Hf2NaO4 [P4_1, #76] | ML-r²SCAN+U | estimated band-gap energy 1.1 eV
CePdZn3 [Cmcm, #63] | ML-r2SCAN | plasma frequency ω_p 3.3 eV
cubic LuPd(100) contact on orthorhombic MoO3(100) | ML-r²SCAN+rVV10 with HSE06 band edges (remark: this method failed a lab check) | n-type barrier height 0.1 eV
K2O2Pd [Immm, #71] | ML-r²SCAN+rVV10 | hole mass 3.0 mₑ
cubic CdTe(111)A covered by tetragonal InBi(001), lattice match 3 | ML-r²SCAN+rVV10 (remark: this method failed a lab check) | work of separation (WoS) 0.3 J/m2
BeSiB2P4 [I-4], interstitial H | an ML model of the study of a defect (r²SCAN+rVV10, against HSE06's band edges) (remark: further charges may be stable) | defect formation energy at mid-gap under the most favorable growth conditions 2.3 eV
Cu(001) on OsB2(210) (ruthenium diboride structure) | ML-r²SCAN+rVV10 (remark: this method failed a lab check) | interfacial cleavage energy 3.2 J/m2
InxAl1−xAs (x = 0.0625)/Si1−xGex (x = 0.46875) heterostructure, (001) orientation, at the in-plane lattice constant of Pd0.59375Ge0.40625 | ML-HSE06+SOC (remark: this method failed a lab check) | conduction band discontinuity ΔE_c (positive if higher in the second layer) -0.4 eV
GeO4Ti [I4_1/a, #88] | ML-r2SCAN | direction-averaged coefficient of linear thermal expansion (CLTE) at 300 K 6 ppm/K
Au3Ca4Cr [Cmmm, #65], (001) slab | ML-RPBE | DFT (RPBE) adsorption energy for S* -2.5 eV
Rb3CoF6 [C2/m] | ML-HSE06 | estimated band-gap energy 4.2 eV
As3PSi2Zn2 [C2, #5], Au_Zn center, at the allowed chemical potentials that minimize its formation energy | ML-r²SCAN+rVV10 with HSE06 band edges (remark: further charges may be stable) | formation energy (E_F = E_g/2) 0.7 eV